None of the values below was calculated or measured; each is a machine-learned estimate of what the named method would yield. Some random noise has been added.

In the case of W(110) on TaN(10-10) (tungsten carbide structure) with Cr impurities at 1.1e15 cm⁻² trapped beneath the film (remark: this method has passed no lab check, and failed one on pairs that react), the relaxed separation energy per unit area from ML-predicted r2SCAN+rVV10 is 4.1 J/m2.
For reference, the ML-predicted r2SCAN+rVV10 work of separation (relaxed separated slabs minus the joined interface, per unit area, with the impurity on its preferred side) for the CoAl(110)/C54-type TiSi2(111) stack with an amount of C equivalent to 0.62 ML between the layers (remark: this method has passed no lab check, and failed one on pairs that react) is 2.1 J/m2.
The work of separation for Au(111) in contact with O-ended delafossite-type PdCoO2(0001) across an interface containing C at a coverage of 3/4 ML (remark: this method has passed no lab check, and failed one on pairs that react), according to ML-predicted r2SCAN+rVV10, is 1.64 J/m2.
The ML-predicted r2SCAN+rVV10 number for the relaxed work of separation of Cu(001) on TiO2-ended cubic perovskite-type BaTiO3(001) with 10.1 O atoms per square nanometre between them (remark: this method failed a lab check: a work of adhesion's change between two substrates) is 1.35 J/m2.
For Ag(111) in contact with orthorhombic perovskite-type LaScO3(001) across an interface containing P impurities at 4.3e14 cm⁻² (remark: not checked against measurements), the relaxed adhesion energy (work per area to split the interface, minimized over which surface keeps the impurity) expected from ML-predicted r2SCAN is about 0.8 J/m2.
The film-substrate work of separation (including relaxation, with the impurity remaining on the surface where it is more stable) that ML-predicted r2SCAN assigns to RuAl(110) in contact with W2C(111) (ζ-Fe2N structure) across an interface containing B at 12.9 atoms per nm² (remark: not checked against measurements) is about 3.7 J/m².
The predicted relaxed separation energy per unit area for the interface between CuPd(110) and HfO2(101) (tetragonal zirconia structure) containing 3.3e14 F atoms per square centimetre (remark: this method failed a lab check: a work of adhesion's change between two substrates), using ML-predicted r2SCAN+rVV10, is about 1.28 J/m2.
Question: For an overlayer of Pt(111) on antifluorite-type Li2O(111) with 3.2 atoms/nm² of Cl at the buried interface (remark: not checked against measurements), what is the interfacial work of separation (both surfaces relaxed, impurity retained by the one that binds it more strongly) in ML-predicted r2SCAN? Answer: 0.3 J/m².
Result for the Tl(0001)/rock salt-type KBr(001) interface with a sheet density of 8.6e14 Mg atoms per cm² (remark: not checked against measurements), ML-predicted r2SCAN level, work of separation (relaxed separated slabs minus the joined interface, per unit area, with the impurity on its preferred side): 0.13 J/m2.
Evaluating the work of adhesion (energy per area to part the interface into relaxed surfaces, leaving the impurity where the energy is lower) for Ir(111) on KCl(001) (rock salt structure) with H at a dose of 9.3e14 cm^-2 trapped beneath the film (remark: not checked against measurements) with ML-predicted r2SCAN gives 0.2 J/m2.
Within the ML-predicted r2SCAN+rVV10 approximation, the relaxed separation energy per unit area for Pt(001) in contact with SrF2(111) (fluorite structure) across an interface containing 2.6 atoms of O per square nanometre (remark: this method failed a lab check: a work of adhesion's change between two substrates) takes the value 0.4 J/m2.
Within the ML-predicted r2SCAN approximation, the work of separation (relaxed, with the impurity staying on whichever surface gives the lower energy) for Au(111) in contact with rock salt-type HfN(110) across an interface containing B at 1/3 monolayer coverage (remark: not checked against measurements) takes the value about 2.8 J/m².
For Cu(111) in contact with Sc-ended aluminium diboride-type ScB2(0001) across an interface containing Cr at a coverage of 1/4 ML (remark: not checked against measurements), we find the ML-predicted r2SCAN relaxed work of separation (impurity left on the energetically preferred surface) to be 2.9 J/m².
For the Ru(0001)/BaSO4(100) (baryte structure) boundary decorated with 5.2 atoms of C per square nanometre (remark: this method failed a lab check: a work of adhesion's change between two substrates), the ML-predicted r2SCAN+rVV10 separation energy per unit area (after relaxation, impurity kept on the side that minimizes the energy) is about 0.7 J/m2.
The separation energy per unit area (after relaxation, impurity kept on the side that minimizes the energy) obtained with ML-predicted r2SCAN for W(110)/rutile-type IrO2(100) with F at a coverage of 0.42 ML between film and substrate (remark: not checked against measurements) is 2.8 J/m2.
Next is Ag(001) bonded to rock salt-type SrO(001) with 9.1 atoms of C per square nanometre in between (remark: not checked against measurements), where ML-predicted r2SCAN puts the relaxed separation work at about 0.1 J/m².
Question: For In(101) in contact with TiSi-ended Ti5Si3(10-11) (Mn5Si3 structure) across an interface containing 9.0 atoms of Cl per square nanometre (remark: not checked against measurements), what is the relaxed work of separation (impurity left on the energetically preferred surface) in ML-predicted r2SCAN? Answer: 0.05 J/m².
The value we adopt for the ML-predicted r2SCAN+rVV10 interfacial work of separation of FeSi-type RhSi(001) covered first with Cl at a coverage of 0.60 ML and then with Au(111) (remark: this method has passed no lab check, and failed one on pairs that react) is about 0.68 J/m².
